{"compound": "monolayer InSe on Ni(100)", "method": "ML-r2SCAN+rVV10 with HSE06 band edges", "remark": "this method failed a lab check", "Ec − EF at the interface [eV]": 0.58}
{"compound": "GeTe₂W₆S₁₄", "space_group": "#36", "method": "ML-DFT-r2SCAN", "r2SCAN electronic dielectric constant": 9.8}